Machine-learning estimates, not calculations

We ran surrogate r²SCAN+rVV10 on TmN(100) (Fm-3m)/GeAsSe(001) (Pnna) and found that its work of separation is 0.52 J/m².

When CrI3(0001) (R-3)/SrF2(111) (Fm-3m) is calculated with surrogate r²SCAN+rVV10, the work of separation is 0.21 J/m².